Rough figures, taken from calculations and perturbed at random.

For the pairing energy for (N_O–W_In)²⁺ from N_O¹⁻ + W_In³⁺ (isolated defects minus complex) of a N–W defect pair (N_O–W_In) in bixbyite In2O3 (Ia-3), approximate PBE0 yields about 2.09 eV.
Estimated metastable (2−/3−) thermodynamic transition level above the valence band edge for a zinc divacancy (V_Zn–V_Zn) in wurtzite ZnO (approximate HSE06): 1.7 eV.
[approximate r²SCAN] The barrier to long-range migration in three dimensions for diffusion of In-site Al via In vacancies in zinc blende InP (triply negative) is 1.88 eV.
For the VBO (Sr0.5Pb0.5Zr0.25Ti0.75O3 relative to LaAl0.25Sc0.75O3) of the junction between Sr0.5Pb0.5Zr0.25Ti0.75O3 and LaAlxSc1−xO3 (x = 0.25) (substrate: KTaO3(001)), approximate dielectric-dependent hybrid + SOC yields about 0.80 eV.
Note that the approximate r²SCAN E_seg (relative to bulk Al0.5Ga0.5As) for the Al0.5Ga0.5As/GaAs(001) heterojunction with an interfacial Cu interstitial (0.78×10¹⁴ per cm²) is 0.00 eV.
